According to ML-r2SCAN+rVV10, B6H15Br2N [P-1] has a hole mass of 9.1 m_e. According to ML-r2SCAN, SrY7Sb7IrO32 [C2/c] has a hole mass of 9.8 m_e. According to ML-r2SCAN+U, CrMn7O16 [P2/m] has a hole mass of 5.6 m_e. At the ML-r2SCAN+rVV10 level, K2S3 [Cmc21] shows a hole mass of 3.9 m_e. According to ML-r2SCAN, In4P6N12Se [Cmcm] has a hole mass of 1.79 m_e. At the ML-r2SCAN+rVV10 level, C2H6O6S2Mg [Cc] shows a hole mass of 9.1 m_e. According to ML-r2SCAN+rVV10, ZnMgNa2Cs2P2H2 [P1] has a hole mass of 1.93 m_e. According to ML-r2SCAN, CuGaO(PO4) [C2/m] has a hole mass of 8.1 m_e. According to an ML model of a calculation of effective masses (r2SCAN on HSE06's structure, without spin-orbit coupling), beta-SnB4O7 has a mean hole mass of 1.64 mₑ. At the ML-r2SCAN+U level, Ru2Cr3SrO14 [P-1] shows a hole mass of 5.2 m_e. According to ML-r2SCAN, NaCs2SbF6 [Fm-3m] has a hole mass of 5.6 m_e. At the ML-r2SCAN level, Zr3K2OF12 [R-3m] shows a hole mass of 23.3 m_e.